Machine-learning estimates for known or invented materials

Compound	Space group	System	Functional	Remark	Result
Bi₇GaTi₆O₂₄	No. 1	-	ML-r2SCAN	-	valence-band hole effective mass 4 m_0
a-N-Sc (46 at.% Sc, balance N, ρ = 2.854 g/cm³)	-	-	ML-r2SCAN+rVV10	a learned potential made the glass	Young's modulus (Y) 214 GPa
Lu₂(SO₄)₃	No. 57	neutral lutetium vacancy (V_Lu), Lu-rich	ML-r2SCAN	-	formation energy E_f 15.9 eV
CaGe(BiO₃)₂	No. 148	-	ML-r2SCAN	-	directionally averaged lattice thermal conductivity κl at 300 K for a monoisotopic composition (Peierls–Boltzmann equation, r2SCAN) 2.1 W/mK
interface between CoAl and Ga₂AsSb (001)	-	-	ML-r2SCAN	-	specific interface energy γi 1.3 J/m2
B₆P (101̄1) on Cs₂HgO₂ (001)	-	-	ML-r2SCAN+rVV10	this method failed a lab check	work per unit area to separate the interface into two free surfaces 0.3 J/m2
ZnSAsP	I212121	S vacancy	ML-HSE06	further charges may be stable	(+1/0) CTL above the VBM 0.5 eV
Sn₄SbZr₂	No. 121	-	ML-r2SCAN+rVV10	-	shear modulus G 51 GPa
Li (110)/TiO₂ (100) (P4₂/mnm) interface	-	-	ML-r2SCAN+rVV10 with HSE06 band edges	this method failed a lab check	electron Schottky barrier 0.4 eV
a-Nb₁₅.₅Ta₁₄.₉O₅₆.₃N₁₃.₂	-	-	ML-r2SCAN+rVV10	a learned potential made the glass	Young's modulus (Y) 101 GPa
2L-HfTe₂	-	-	ML-r2SCAN+rVV10	this method failed a lab check	energy per unit area required to separate the layers 0.31 J/m2
Y₂Nb₁₀Cr₂Fe₅Mo₁₂	No. 71	-	ML-r2SCAN	-	plasma frequency ωp 2.7 eV
V₅ReSi₆Ge₆	No. 67	-	ML-r2SCAN	-	shear modulus G 148 GPa
interface between GdSi₂ and AlSb (110)	-	-	ML-r2SCAN with HSE06 band edges	this method failed a lab check; 4f levels left out	electron Schottky barrier 0.9 eV
Mg₃Te₄O₁₁	No. 2	-	ML-GW (G0W0 from r2SCAN)	-	estimated bandgap energy 5.3 eV
amorphous magnesium titanium oxide (Mg₀.₇₁Ti₀.₂₉O₁.₂₉)	-	-	ML-r2SCAN with HSE06's shift	a learned potential made the glass; this method failed a lab check	estimated E_Tauc 4.5 eV